Learned estimates of DFT results for known or invented materials (not simulated directly):

[ML-r2SCAN+rVV10] NiAl(110) coating on NaTaO3(010) (remark: this method failed a lab check): work of separation W_sep = 0.68 J/m²